compound	symmetry	functional	remark	estimated band gap [eV]
C16H20N8O8Zn	#2	ML-hybrid DFT (HSE06)	-	4.0
Rb3Cd4F12	#229	ML-hybrid DFT (HSE06)	-	0.0
C16H12F4Sm2	#14	ML-hybrid DFT (HSE06)	4f levels left out	4.0
NdGd3Ge4O14	#166	ML-hybrid DFT (HSE06)	4f levels left out	4.9
ordered HgLu2Sn0.5Si0.5As4	#5	an ML model of an optimally tuned hybrid with spin-orbit coupling	-	0.8
Nd2NiO4	#54	ML-hybrid DFT (HSE06)	4f levels left out	3.3
BaCaSi3P4	#11	ML-hybrid DFT (HSE06)	-	1.3
Tb4Ti3RuO13	P-3m1	ML-hybrid DFT (HSE06)	4f levels left out	2.2